Machine-learning estimates, not calculations

[ML-predicted HSE06] rock-salt MgO, N replacing an O atom paired with S on the O site (remark: shallow levels aren't counted): 0/-1 level, VBM-referenced = 2.74 eV
[ML-estimated HSE06] monoclinic HfO2 (P21/c), Fe_Hf substitutional defect paired with the Sc-on-Hf substitution at nearest-neighbour distance (remark: shallow levels aren't counted): location of ε(+1/0) above the valence band edge = 0.53 eV